Machine-learning estimates for real and hypothetical materials (not first-principles results):

a-Hf₆Se₁₇Te₇₇; ML-r²SCAN with HSE06's shift (remark: a learned potential made the glass; this method failed a lab check); predicted Tauc bandgap Eg: 0.6 eV
a-Al₀.₇₅Zr₀.₁₆Hf₀.₀₆Si₀.₀₃O₁.₆₂₅; ML-r²SCAN with HSE06's shift (remark: a learned potential made the glass; this method failed a lab check); predicted Tauc bandgap Eg: 5.6 eV
a-As₄In₁₀Sb₁₅Se₇₁; ML-r²SCAN with HSE06's shift (remark: a learned potential made the glass; this method failed a lab check); predicted Tauc bandgap Eg: 1.3 eV
amorphous Si63La27Zr10 oxide; ML-r²SCAN with HSE06's shift (remark: a learned potential made the glass; this method failed a lab check); predicted Tauc bandgap Eg: 6.1 eV
a-Nb₂₂S₂₂Te₅₆; ML-r²SCAN with HSE06's shift (remark: a learned potential made the glass; this method failed a lab check); predicted Tauc bandgap Eg: 0.9 eV
a-As₄₁Ge₃₂S₂₇; ML-r²SCAN with HSE06's shift (remark: a learned potential made the glass; this method failed a lab check); predicted Tauc bandgap Eg: 0.9 eV
a-Zr₀.₃₇Si₀.₂₆Hf₀.₂₆W₀.₁₁O₂.₁₁; ML-r²SCAN with HSE06's shift (remark: a learned potential made the glass; this method failed a lab check); predicted Tauc bandgap Eg: 4.6 eV
a-As₄₁S₂₄Se₂₆Si₉; ML-r²SCAN with HSE06's shift (remark: a learned potential made the glass; this method failed a lab check); predicted Tauc bandgap Eg: 1.7 eV
amorphous Li81Co19 oxide; ML-r²SCAN with HSE06's shift (remark: a learned potential made the glass; this method failed a lab check); predicted Tauc bandgap Eg: 3.9 eV
amorphous As40Sb16Te44; ML-r²SCAN with HSE06's shift (remark: a learned potential made the glass; this method failed a lab check); predicted Tauc bandgap Eg: 0.6 eV
amorphous Ta66Zn17Si14La3 oxide; ML-r²SCAN with HSE06's shift (remark: a learned potential made the glass; this method failed a lab check); predicted Tauc bandgap Eg: 4.8 eV
a-Nb₀.₈₈Hf₀.₀₉La₀.₀₃O₂.₄₂₅; ML-r²SCAN with HSE06's shift (remark: a learned potential made the glass; this method failed a lab check); predicted Tauc bandgap Eg: 4.2 eV
a-Ba₀.₆₂Ti₀.₂₈Nb₀.₁O₁.₄₃; ML-r²SCAN with HSE06's shift (remark: a learned potential made the glass; this method failed a lab check); predicted Tauc bandgap Eg: 4.7 eV
a-Si₀.₈₅B₀.₀₈Sr₀.₀₇OxNy (N/(N+O) = 0.68); ML-r²SCAN with HSE06's shift (remark: a learned potential made the glass; this method failed a lab check); predicted Tauc bandgap Eg: 4.7 eV
a-S₃₇Te₃₅Zn₂₈; ML-r²SCAN with HSE06's shift (remark: a learned potential made the glass; this method failed a lab check); predicted Tauc bandgap Eg: 1.0 eV
amorphous B53Ge30Mg9Ba8 oxide; ML-r²SCAN with HSE06's shift (remark: a learned potential made the glass; this method failed a lab check); predicted Tauc bandgap Eg: 5.6 eV
a-P₀.₉₄Si₀.₀₆O₂.₄₇; ML-r²SCAN with HSE06's shift (remark: a learned potential made the glass; this method failed a lab check); predicted Tauc bandgap Eg: 7.2 eV
a-Zr₀.₄₇Hf₀.₂₇Bi₀.₂₆O₁.₈₇; ML-r²SCAN with HSE06's shift (remark: a learned potential made the glass; this method failed a lab check); predicted Tauc bandgap Eg: 4.0 eV
a-Al₀.₅₁Lu₀.₄La₀.₀₉O₁.₅; ML-r²SCAN with HSE06's shift (remark: a learned potential made the glass; this method failed a lab check); predicted Tauc bandgap Eg: 5.7 eV
a-Zr₀.₈Lu₀.₂OxNy (N/(N+O) = 0.2); ML-r²SCAN with HSE06's shift (remark: a learned potential made the glass; this method failed a lab check); predicted Tauc bandgap Eg: 3.7 eV
a-Hf₀.₇₇Nb₀.₁₆Al₀.₀₇O₂.₀₄₅; ML-r²SCAN with HSE06's shift (remark: a learned potential made the glass; this method failed a lab check); predicted Tauc bandgap Eg: 4.4 eV
amorphous Ag92Ti8 oxynitride with 37% N; ML-r²SCAN with HSE06's shift (remark: a learned potential made the glass; this method failed a lab check); predicted Tauc bandgap Eg: 1.8 eV
a-K₀.₃₉Si₀.₃₆P₀.₂₅O₁.₅₄; ML-r²SCAN with HSE06's shift (remark: a learned potential made the glass; this method failed a lab check); predicted Tauc bandgap Eg: 6.4 eV
a-Si₀.₇Nb₀.₃O₂.₁₅; ML-r²SCAN with HSE06's shift (remark: a learned potential made the glass; this method failed a lab check); predicted Tauc bandgap Eg: 4.8 eV
a-Zr₀.₅₆Al₀.₄₄OxNy (N/(N+O) = 0.22); ML-r²SCAN with HSE06's shift (remark: a learned potential made the glass; this method failed a lab check); predicted Tauc bandgap Eg: 3.9 eV
a-Ge₂₅Sb₂₈Se₂₉Te₁₈; ML-r²SCAN with HSE06's shift (remark: a learned potential made the glass; this method failed a lab check); predicted Tauc bandgap Eg: 0.6 eV
amorphous Ge14Sb10S50B26; ML-r²SCAN with HSE06's shift (remark: a learned potential made the glass; this method failed a lab check); predicted Tauc bandgap Eg: 1.8 eV
a-As₅S₃₆Ta₂₄Zr₃₅; ML-r²SCAN with HSE06's shift (remark: a learned potential made the glass; this method failed a lab check); predicted Tauc bandgap Eg: 2.9 eV
a-Sn₀.₇₃Sr₀.₂₇OxNy (N/(N+O) = 0.13); ML-r²SCAN with HSE06's shift (remark: a learned potential made the glass; this method failed a lab check); predicted Tauc bandgap Eg: 2.5 eV
a-Hf₀.₈₂Si₀.₁₅Al₀.₀₃O₁.₉₈₅; ML-r²SCAN with HSE06's shift (remark: a learned potential made the glass; this method failed a lab check); predicted Tauc bandgap Eg: 5.6 eV
amorphous Pb72Al23Si5 oxide; ML-r²SCAN with HSE06's shift (remark: a learned potential made the glass; this method failed a lab check); predicted Tauc bandgap Eg: 3.0 eV
amorphous Ni73La27 oxynitride with 83% N; ML-r²SCAN with HSE06's shift (remark: a learned potential made the glass; this method failed a lab check); predicted Tauc bandgap Eg: 2.6 eV